{"compound": "amorphous Ga58Sr32In10 oxide", "method": "ML-r2SCAN meta-GGA", "remark": "a learned potential made the glass", "static dielectric constant": 12.0}
{"compound": "TaP(101) on a SnO2(110) substrate, lattice match 3", "method": "ML-r2SCAN+rVV10 with HSE06 band edges", "remark": "this method failed a lab check", "electron barrier [eV]": -0.36}
{"compound": "amorphous S56Sb32Si12", "method": "ML-r2SCAN with HSE06's shift", "remark": "a learned potential made the glass; this method failed a lab check", "predicted Tauc gap [eV]": 1.46}
{"compound": "LaIr2Ga3", "space_group": "P6/mmm", "system": "Ir–Ga antisite pair, charge: 0", "method": "ML-r2SCAN meta-GGA", "energy to exchange two nearby atoms [eV]": 1.11}
{"compound": "Ba3(PF6)F6", "space_group": "Im-3m", "method": "ML-r2SCAN meta-GGA", "predicted band gap [eV]": 0.00}
{"compound": "β-(AlxGa1−x)2O3 (x = 0.75)/β-(AlxGa1−x)2O3 (x = 0.625) heterostructure, strained to β-In0.25Ga1.75O3 (001)", "method": "an ML model of a dielectric-dependent hybrid + spin-orbit coupling", "remark": "this method failed a lab check", "electron barrier from the first layer into the second [eV]": -0.17}
{"compound": "Ca9Bi2Se6", "space_group": "P2_1/c", "system": "(10-1) surface", "method": "ML-r2SCAN+rVV10", "surface energy [J/m2]": 0.55}
{"compound": "CaBi2/N-terminated diamond(110) interface", "method": "ML-r2SCAN meta-GGA", "interface energy [J/m²]": 4.67}
{"compound": "P6/mmm ThNi2(0001) on R-3c AlF3(01-12)", "method": "ML-r2SCAN+rVV10 with HSE06 band edges", "remark": "this method failed a lab check", "electron barrier [eV]": 3.07}
{"compound": "Sr2TaMoCl6", "space_group": "Fm-3m", "method": "ML-r2SCAN+U", "remark": "without LO-TO splitting", "highest zone-center phonon [cm-1]": 333}
{"compound": "CsICl2(11-20)/BaSnF6(11-20) heterojunction", "method": "ML-r2SCAN+rVV10 with HSE06 band edges", "valence offset (film less substrate) [eV]": 4.46}
{"compound": "Si0.28125Ge0.65625Sn0.0625/Si1−xGex (x = 0.125) heterostructure, strained to Ge (001)", "method": "ML-HSE06 + spin-orbit coupling", "remark": "this method failed a lab check", "hole barrier from the first layer into the second [eV]": 0.32}
{"compound": "orthorhombic DyInO3", "system": "(001) surface, from the bulk band edges", "method": "ML-r2SCAN meta-GGA", "remark": "4f levels left out", "ionization potential [eV]": 5.83}
{"compound": "MoFe2O4", "space_group": "I41/a", "method": "ML-r2SCAN+U", "electron effective mass [m_e]": 4.2}
{"compound": "Rh(110)–ML Sb2Te3 interface", "method": "ML-r2SCAN+rVV10", "unrelaxed work of separation [J/m²]": 3.36}
{"compound": "Sr2SnGe3(PO4)6", "space_group": "Cc", "method": "ML-r2SCANh", "formation energy [eV/atom]": -2.41}